Surrogate-model predictions

Within ML-estimated r2SCAN+rVV10, Fm-3m TiC(100) on P4/mmm FePt(100) is found to have a work of separation of 2.84 J/m².

monoclinic Ni3Sn4(20-1) with a hexagonal PtSn(10-10) overlayer was studied in ML-estimated r2SCAN+rVV10, where its work of separation equals 1.72 J/m².

pyrochlore La2Sn2O7(100) with a β-Co(100) overlayer was studied in ML-estimated r2SCAN+rVV10 (remark: this method failed a lab check: work of separation), where its work of separation equals 1.46 J/m².

Cu(001) on BeO(10−10) (wurtzite structure) was studied in ML-estimated r2SCAN+rVV10 (remark: this method failed a lab check: a work of adhesion's change between two substrates), where its work of separation equals 0.74 J/m².

chalcopyrite AgGaTe2(101) with a monoclinic Ni5Ge3(100) overlayer was studied in ML-estimated r2SCAN+rVV10 (remark: this method failed a lab check: work of separation), where its work of separation equals 1.8 J/m².

Within ML-estimated r2SCAN+rVV10, face-centered cubic Al(111) with a tetragonal Ni3P(101) overlayer is found to have a work of separation of 3.27 J/m².

Within ML-estimated r2SCAN+rVV10, Ce(001) on N-ended TaN(0001) (tungsten carbide structure) (remark: this method has passed no lab check, and failed one on pairs that react) is found to have a work of separation of 5.66 J/m².

orthorhombic ZnGeN2(010) with a rhombohedral ZnSnF6(01-12) overlayer was studied in ML-estimated r2SCAN+rVV10, where its work of separation equals 1.44 J/m².

cubic SrZrO3(110) with a monoclinic SrBiO3(010) overlayer was studied in ML-estimated r2SCAN+rVV10, where its work of separation equals 2.5 J/m².

hexagonal Pd2Ge(10-10) with a CsCl-type TiRe(100) overlayer was studied in ML-estimated r2SCAN+rVV10, where its work of separation equals 4.2 J/m².

Within ML-estimated r2SCAN+rVV10, cubic SiC2N4(110) with a cubic SiGe(110) overlayer is found to have a work of separation of 0.67 J/m².

Within ML-estimated r2SCAN+rVV10, cubic RuS2(100) with a defect chalcopyrite ZnIn2Se4(001) overlayer is found to have a work of separation of 1.17 J/m².

Within ML-estimated r2SCAN+rVV10, rhombohedral NiCl2(0001) with an orthorhombic TlF(001) overlayer is found to have a work of separation of 0.29 J/m².

MgCu2-type ScNi2(100) with a cubic LaSe(100) overlayer was studied in ML-estimated r2SCAN+rVV10, where its work of separation equals 1.82 J/m².

Within ML-estimated r2SCAN+rVV10, CuPd(110) on ThO2(110) (fluorite structure) (remark: this method failed a lab check: a work of adhesion's change between two substrates) is found to have a work of separation of 1.41 J/m².

Within ML-estimated r2SCAN+rVV10, Ibam V6Si5(010) on Fm-3m TbN(100) (remark: this method failed a lab check: work of separation) is found to have a work of separation of 2.51 J/m².

Within ML-estimated r2SCAN+rVV10, tetragonal CuMnAs(001) with an orthorhombic Cu3Ge(001) overlayer is found to have a work of separation of 2.87 J/m².

Within ML-estimated r2SCAN+rVV10, cubic RuAl(100) with a hexagonal YSi2(10-11) overlayer is found to have a work of separation of 5.49 J/m².

Within ML-estimated r2SCAN+rVV10, Fd-3m LaRh2(100) on I41md TaP(001) is found to have a work of separation of 4.01 J/m².

trigonal MgCl2(0001) with a hexagonal Mg(0001) overlayer was studied in ML-estimated r2SCAN+rVV10 (remark: this method failed a lab check: work of separation), where its work of separation equals 0.12 J/m².

orthorhombic GeF2(011) with a hexagonal C(0001) overlayer was studied in ML-estimated r2SCAN+rVV10 (remark: this method failed a lab check: work of separation), where its work of separation equals 0.21 J/m².

Within ML-estimated r2SCAN+rVV10, tetragonal Sr3Ti2O7(001) with a rhombohedral RbLaS2(10-14) overlayer is found to have a work of separation of 0.63 J/m².

Fm-3m NbN(100) on Fm-3m Mg2Ge(110) was studied in ML-estimated r2SCAN+rVV10 (remark: this method failed a lab check: work of separation), where its work of separation equals 1.46 J/m².

tetragonal MgF2(100) with a tetragonal TiH2(112) overlayer was studied in ML-estimated r2SCAN+rVV10 (remark: this method failed a lab check: work of separation), where its work of separation equals 0.99 J/m².

cubic C(110) with a rhombohedral RbTmO2(10-14) overlayer was studied in ML-estimated r2SCAN+rVV10, where its work of separation equals 1.14 J/m².

monoclinic TaSb2(20-1) with a hexagonal NbN(10-11) overlayer was studied in ML-estimated r2SCAN+rVV10, where its work of separation equals 2.6 J/m².

cubic CuCl(111)A with a face-centered cubic Au(111) overlayer was studied in ML-estimated r2SCAN+rVV10 (remark: this method failed a lab check: work of separation), where its work of separation equals 0.56 J/m².

rhombohedral RbLuSe2(11-20) with a hexagonal Re(10-10) overlayer was studied in ML-estimated r2SCAN+rVV10 (remark: this method failed a lab check: work of separation), where its work of separation equals 1.38 J/m².

zircon GdVO4(110) with a hexagonal MoTe2(0001) overlayer was studied in ML-estimated r2SCAN+rVV10, where its work of separation equals 0.3 J/m².

P63/mmc Zr(10-10) on P21/m NbSe3(001) was studied in ML-estimated r2SCAN+rVV10, where its work of separation equals 2.99 J/m².

Within ML-estimated r2SCAN+rVV10, Pt(001) on HfO2(111) (baddeleyite structure) (remark: this method failed a lab check: a work of adhesion's change between two substrates) is found to have a work of separation of 1.3 J/m².

Ti(0001) on Al-terminated Ti3AlC2(0001) (312 MAX structure) was studied in ML-estimated r2SCAN+rVV10 (remark: this method has passed no lab check, and failed one on pairs that react), where its work of separation equals 3.73 J/m².